# Neural-network predictions for possibly hypothetical materials

Calculations on the (10-1) surface of lithium metasilicate (C2/m) with ML-r²SCAN yield an ionization potential of 6.08 eV. With ML-r²SCAN, we obtain for the (213) surface of Bi2NiO6 (P42/mnm) an ionization potential of 6.67 eV. With ML-r²SCAN, we obtain for the (100) surface of Zn2TiO4 (Fd-3m) an ionization potential of 7.11 eV. With ML-r²SCAN+rVV10, we obtain for the (100) surface of RbAgSnSe$_{2}$ (Pnma) an ionization potential of 3.99 eV. Calculations on the (001) surface of C$_{10}$H$_{12}$Cu$_{2}$N$_{10}$O$_{2}$ (P2$_{1}$/c) with ML-r²SCAN+rVV10 yield an ionization potential of 4.89 eV. With ML-r²SCAN+rVV10, we obtain for the (110) surface of In8As7P (F-43m) an ionization potential of 5.14 eV. With ML-r²SCAN, we obtain for the (111) surface of CeHf$_{3}$O$_{8}$ (Pm-3m) an ionization potential of 6.83 eV. With ML-r²SCAN, we obtain for the (12-32) surface of CuMgF$_{6}$ (R-3) an ionization potential of 9.24 eV. Calculations on a (100)-oriented tetragonal ZnFeMo2O6 surface (P4_12_12) with ML-r²SCAN+U yield an ionization potential of 4.67 eV. With ML-r²SCAN, we obtain for the (10-1) surface of HgRhAlGeN$_{4}$ (P2$_{1}$) an ionization potential of 5.09 eV. Calculations on the (100) surface of ZrSnO$_{4}$ (Pmma) with ML-r²SCAN yield an ionization potential of 7.55 eV. With ML-r²SCAN+rVV10, we obtain for the (110) surface of BaSnAs2 (I-42d) an ionization potential of 3.97 eV. With ML-r²SCAN, we obtain for the (100) surface of tellurium trioxide (Fd-3m) an ionization potential of 7.86 eV. Calculations on the (110) surface of BaPdGeS4 (I4/mcm) with ML-r²SCAN yield an ionization potential of 4.24 eV. Calculations on the (10-10) surface of CsTiBO$_{4}$ (P6$_{3}$mc) with ML-r²SCAN yield an ionization potential of 5.66 eV. With ML-r²SCAN+U, we obtain for the (101) surface of Li$_{2}$CdF$_{4}$ (Imma) an ionization potential of 7.39 eV.